Neural-network predictions (not calculations)

## Cr$_2$Rb$_2$Sb$_2$TeS$_8$ in P2$_1$, (102) surface plane, from the bulk band edges
ML-HSE06 results
valence band maximum below the vacuum level: 5.57 eV

## GaYSe$_3$ in R3m
ML-DD-r2SCANH with spin-orbit coupling results
predicted band gap E$_g$: 1.45 eV